Estimates for ideal, clean interfaces

Task: estimate the ML-predicted r²SCAN+rVV10 result for an Ag (001)/Sn-ended Ti$_{2}$SnC (0001) (211 MAX type) stack (remark: this method has passed no lab check, and failed one on pairs that react).
Answer: work of separation 1.85 J/m²

Task: estimate the ML-predicted r²SCAN+rVV10 result for P4/mmm MnAl(001) on F-43m BAs(110) (remark: this method failed a lab check: work of separation).
Answer: work of separation 2.73 J/m²

Task: estimate the ML-predicted r²SCAN+rVV10 result for YAg (110) [Pm$\bar{3}$m] on Lu$_{2}$Ti$_{2}$O$_{7}$ (110) [Fd$\bar{3}$m] (remark: this method failed a lab check: work of separation).
Answer: work of separation 1.85 J/m²

Task: estimate the ML-predicted r²SCAN+rVV10 result for P63/mmc Pt2B(0001) on R-3 SbI3(01-12) (remark: this method failed a lab check: work of separation).
Answer: work of separation 1.09 J/m²

Q: What does ML-predicted r²SCAN+rVV10 give for BaMoO$_{4}$ (001) [I4$_{1}$/a] on NaInS$_{2}$ (10$\bar{1}$4) [R$\bar{3}$m]?
A: The work of separation is 0.63 J/m².

Task: estimate the ML-predicted r²SCAN+rVV10 result for CoSn (10$\bar{1}$0) [P6/mmm] on ThOSe (001) [P4/nmm] (remark: this method failed a lab check: work of separation).
Answer: work of separation 1.1 J/m²

Task: estimate the ML-predicted r²SCAN+rVV10 result for NbP (001) [I4$_{1}$md] on Rh$_{2}$P (100) [Fm$\bar{3}$m].
Answer: work of separation 4.76 J/m²

Q: What does ML-predicted r²SCAN+rVV10 give for MoSi$_{2}$ (001) [I4/mmm] on PrCd (100) [Pm$\bar{3}$m]?
A: The work of separation is 3.04 J/m².

Task: estimate the ML-predicted r²SCAN+rVV10 result for TlBiS$_{2}$ (10$\bar{1}$4) [R$\bar{3}$m] on SiC (110) [F$\bar{4}$3m].
Answer: work of separation 1.86 J/m²

Task: estimate the ML-predicted r²SCAN+rVV10 result for Sb (0001) [R$\bar{3}$m] on NdHg (110) [Pm$\bar{3}$m].
Answer: work of separation 1.24 J/m²

Task: estimate the ML-predicted r²SCAN+rVV10 result for P63/mmc Hf(10-10) on Fm-3m SrO(100) (remark: this method failed a lab check: work of separation).
Answer: work of separation 1.46 J/m²

Q: What does ML-predicted r²SCAN+rVV10 give for Nb$_{5}$Si$_{3}$ (100) [I4/mcm] on WSi$_{2}$ (001) [I4/mmm]?
A: The work of separation is 4.14 J/m².

Task: estimate the ML-predicted r²SCAN+rVV10 result for WSe$_{2}$ (0001) [P6$_{3}$/mmc] on InSe (0001) [R3m].
Answer: work of separation 0.26 J/m²

Task: estimate the ML-predicted r²SCAN+rVV10 result for Fm-3m Co2FeSi(110) on I41/amd YSi2(103).
Answer: work of separation 2.91 J/m²

Task: estimate the ML-predicted r²SCAN+rVV10 result for VP (10$\bar{1}$0) [P6$_{3}$/mmc] on CaS (100) [Fm$\bar{3}$m] (remark: this method failed a lab check: work of separation).
Answer: work of separation 0.39 J/m²

Task: estimate the ML-predicted r²SCAN+rVV10 result for TaS$_{2}$ (0001) [P6$_{3}$/mmc] on GaAs (100) [F$\bar{4}$3m] (remark: this method failed a lab check: work of separation).
Answer: work of separation 0.56 J/m²

Task: estimate the ML-predicted r²SCAN+rVV10 result for CaP (10$\bar{1}$0) [P$\bar{6}$2m] on LaRhO$_{3}$ (001) [Pnma].
Answer: work of separation 2.52 J/m²

Task: estimate the ML-predicted r²SCAN+rVV10 result for Hf$_{5}$Al$_{3}$N (0001) [P6$_{3}$/mcm] on Au (111) [Fm$\bar{3}$m].
Answer: work of separation 3.43 J/m²

Q: What does ML-predicted r²SCAN+rVV10 give for Cmcm ZrSi(010) on R-3m RbSmO2(10-14) (remark: this method failed a lab check: work of separation)?
A: The work of separation is 1.05 J/m².

Task: estimate the ML-predicted r²SCAN+rVV10 result for Zr$_{5}$Ge$_{3}$ (0001) [P6$_{3}$/mcm] on Ag$_{2}$BaSnS$_{4}$ (100) [I222] (remark: this method failed a lab check: work of separation).
Answer: work of separation 2.34 J/m²

Q: What does ML-predicted r²SCAN+rVV10 give for P6222 NbSi2(0001) on P-3m1 MgO2H2(0001) (remark: this method failed a lab check: work of separation)?
A: The work of separation is 0.51 J/m².

Q: What does ML-predicted r²SCAN+rVV10 give for Sc$_{5}$Ge$_{3}$ (0001) [P6$_{3}$/mcm] on TiO (001) [C2/m]?
A: The work of separation is 2.53 J/m².

Q: What does ML-predicted r²SCAN+rVV10 give for ZnSe (111)A [F$\bar{4}$3m] on SrF$_{2}$ (111) [Fm$\bar{3}$m]?
A: The work of separation is 0.63 J/m².

Q: What does ML-predicted r²SCAN+rVV10 give for Pm-3m ScPd3(111) on R-3c Ti2O3(01-12)?
A: The work of separation is 2.32 J/m².